# Values estimated by a neural network for materials that may not exist (not calculations)

According to ML-r²SCAN shifted to the HSE06 gap, YAlCS (P6$_{3}$mc, No. 186) has an ordinary refractive index at 589 nm of 3.06.
At the ML-r²SCAN shifted to the HSE06 gap level, Co$_{2}$GdSbO$_{6}$ (R3, No. 146) shows an ordinary refractive index at 589 nm of 2.08.